| crystal | space group | functional | remark | result |
|---|---|---|---|---|
| GaAl on amorphous Al2O3 | - | ML-DFT (r2SCAN) | a learned potential made the glass; this method failed a lab check | effective work function 3.80 eV |
| HfFe27Pt3Rh2 | P-3m1 | ML-DFT (PBEsol) | - | predicted band gap 0.00 eV |